Estimates for ideal, clean interfaces

formula  theory  remark  work of separation [J/m²]
cubic PrPt$_2$ (110)/cubic K (100) junction  surrogate r2SCAN+rVV10  -  1.09
cubic ZrRu (111)/orthorhombic MoO$_3$ (100) junction  surrogate r2SCAN+rVV10  this method failed a lab check: work of separation  4.02
Ru(0001) on VN(001) (rock salt structure)  surrogate r2SCAN+rVV10  this method has passed no lab check, and failed one on pairs that react  2.86
Rh (001) bonded to MgSiN$_2$ (100) (β-NaFeO2 structure)  surrogate r2SCAN+rVV10  this method failed its lab check  2.89